{"compound": "Hf3AlN(021)/CdZnTe2(001) [zincblende (100)] interface", "method": "ML-r2SCAN+rVV10 with HSE06 band edges", "remark": "this method failed a lab check", "electron barrier [eV]": 0.57}
{"compound": "In0.3125Al0.6875As0.6875Sb0.3125/In0.0625Al0.875Ga0.0625As on GaAs0.875P0.125(001)", "method": "ML-HSE06+SOC", "remark": "this method failed a lab check", "electron barrier from the first layer into the second [eV]": 0.01}